Calculated results with some random noise added

HfZrO4 (Pc), W on Hf's site next to a vacancy of O, an ordered alloy
functional: approximate HSE06
binding energy E_b for (W(Hf)–V(O))^{3+} formed from W(Hf)^{+} + V(O)^{2+} (energy cost of separating the pair): 0.01 eV

monoclinic HfO2 (P2_1/c), Cu(i)-Ca(Hf) complex
functional: approximate HSE06
transition level ε(−/3−) measured from the VBM: 4.99 eV

4H-SiC (P63mc), C on Si's site next to C on Si's site
functional: approximate HSE06
transition level ε(+/0) measured from the VBM: 0.22 eV

monoclinic ZrO2 (P2_1/c), La(Zr)-Ge(Zr) complex
functional: approximate HSE06
remark: the host may rearrange around Ge_Zr–La_Zr(+1)
binding energy E_b for (Ge(Zr)–La(Zr))^{+} formed from Ge(Zr)^{+} + La(Zr)^{0} (energy cost of separating the pair): 0.94 eV

corundum (Al2O3), Cu(i)-N(O) complex
functional: approximate HSE06
binding energy E_b for (N(O)–Cu(i))^{2+} formed from N(O)^{0} + Cu(i)^{2+} (energy cost of separating the pair): 1.03 eV